Estimated by a model fitted to DFT

With ML-predicted HSE06, we obtain for a nearest-neighbor pair of Ti in place of one Zr atom and Si replacing an O atom in monoclinic ZrO2 in P21/c (remark: shallow levels aren't counted) a transition level above valence band (0/-2) of 3.37 eV.
With ML-estimated DFT-HSE06, we obtain for a complex of an aluminum atom occupying a hafnium lattice site and interstitial vanadium in monoclinic hafnium(IV) oxide in P2_1/c (remark: shallow levels aren't counted) a transition level above valence band (0/-1) of 4.4 eV.
Calculations on the Al_O-H_i complex in α-Al2O3 in R-3c with ML-HSE06 (remark: shallow levels aren't counted) yield a transition level above valence band (+6/+4) of 1.73 eV.
With ML-HSE06, we obtain for As on C's site next to B on C's site in 4H-SiC (remark: shallow levels aren't counted) a E(+1/0) − E_VBM of 0.44 eV.
Calculations on a nearest-neighbor pair of a Co_i interstitial and lutetium at an indium site in zinc-blende InP with ML-estimated HSE06 (remark: shallow levels aren't counted) yield a location of ε(+2/+1) above the valence band edge of 0.27 eV.
Calculations on Si substituting for Al and the Ag_Al substitutional defect side by side in wurtzite AlN with surrogate HSE06 (remark: shallow levels aren't counted) yield a thermodynamic charge transition level (+1/0) from the valence band of 0.72 eV.
With ML-HSE06, we obtain for a single Sn atom replacing Si adjacent to Ga substituting for N in β-Si3N4 (remark: shallow levels aren't counted) a transition level above valence band (+4/+2) of 0.14 eV.
With surrogate HSE06, we obtain for the first-neighbour pair formed by Br on the As sublattice and the As_Ga substitutional defect in zinc-blende GaAs in F-43m (remark: shallow levels aren't counted) a transition level above valence band (+2/0) of 0.96 eV.